Estimated by a model fitted to DFT

At the estimated r2SCAN+rVV10 level, C2/m TaTe2(20-1) on I4/mmm NbPd3(101) shows a work of separation of 2.15 J/m².
At the estimated r2SCAN+rVV10 level, the cubic Mo(111)/rhombohedral Ni3S2(01-12) interface shows a work of separation of 4.18 J/m².
At the estimated r2SCAN+rVV10 level, Pm-3m HoHg(100) on P-1 HfZrO4(001) [baddeleyite (001)] (remark: this method failed a lab check: work of separation) shows a work of separation of 2.92 J/m².
According to estimated r2SCAN+rVV10, Fddd Sc2Te3(001) on Fm-3m RbF(100) has a work of separation of 0.64 J/m².
According to estimated r2SCAN+rVV10, the cubic Na(111)/cubic Ta(111) interface has a work of separation of 1.37 J/m².
According to estimated r2SCAN+rVV10, the TiSi2(021) (Cmcm)/tetragonal TiAlN2(001) [rock salt (100)] interface has a work of separation of 2.13 J/m².
According to estimated r2SCAN+rVV10, the cubic VIr3(111)/cubic CdTe(111)B interface (remark: this method failed a lab check: work of separation) has a work of separation of 1.93 J/m².
At the estimated r2SCAN+rVV10 level, P63/mmc Ho(0001) on Pm-3m HoHg(111) shows a work of separation of 2.53 J/m².